Estimates for ideal, clean interfaces

tetragonal TaAs(103)/tetragonal AlGaAs$_2$(100) [zincblende (110)] interface / surrogate r2SCAN+rVV10 (remark: this method failed a lab check: work of separation) / work of separation 0.89 J/m²
AlB2-type YSi$_2$(11$\bar{2}$0)/tetragonal SrHCl(001) interface / surrogate r2SCAN+rVV10 (remark: this method failed a lab check: work of separation) / work of separation 0.41 J/m²
hexagonal CuAlO$_2$(10$\bar{1}$0)/tetragonal TlInTe$_2$(110) interface / surrogate r2SCAN+rVV10 / work of separation 0.49 J/m²
Pm-3m Ni3Ge(100) on I4/mcm Nb5Si3(100) / surrogate r2SCAN+rVV10 / work of separation 5.27 J/m²
WSi-ended W5Si3-type W$_5$Si$_3$(110) covered by Ce(001) / surrogate r2SCAN+rVV10 (remark: this method has passed no lab check, and failed one on pairs that react) / work of separation 3.36 J/m²
rhombohedral Bi$_3$Se$_4$(0001)/hexagonal NiSb(0001) interface / surrogate r2SCAN+rVV10 / work of separation 1.86 J/m²
tetragonal Ta$_2$Si(112)/hexagonal Na$_3$P(10$\bar{1}$0) interface / surrogate r2SCAN+rVV10 (remark: this method failed a lab check: work of separation) / work of separation 2.01 J/m²
trigonal Ag$_2$F(10$\bar{1}$0)/perovskite LaLuO$_3$(100) interface / surrogate r2SCAN+rVV10 (remark: this method failed a lab check: work of separation) / work of separation 1.45 J/m²
β′-NbRu(110)/cubic ZrC(100) interface / surrogate r2SCAN+rVV10 / work of separation 3.56 J/m²
orthorhombic CrB(010)/orthorhombic Ta$_5$B$_6$(010) interface / surrogate r2SCAN+rVV10 / work of separation 6.05 J/m²
cubic YP(100)/orthorhombic Pd$_3$Te$_2$(010) interface / surrogate r2SCAN+rVV10 / work of separation 1.67 J/m²
Pm-3m MgAu(110) on Pnnm PtGe2(101) / surrogate r2SCAN+rVV10 / work of separation 1.96 J/m²
O-ended delafossite-type PdCoO$_2$(0001) covered by Co(0001) / surrogate r2SCAN+rVV10 (remark: this method has passed no lab check, and failed one on pairs that react) / work of separation 3.41 J/m²
tetragonal YSi$_2$(101)/L21 Co$_2$FeAl(110) interface / surrogate r2SCAN+rVV10 / work of separation 3.25 J/m²
rock-salt InTe(111)/tetragonal Nb$_3$Si$_2$(111) interface / surrogate r2SCAN+rVV10 / work of separation 2.23 J/m²
P-43m Cu3NbSe4(110) on P4/nmm TmOI(001) / surrogate r2SCAN+rVV10 / work of separation 0.32 J/m²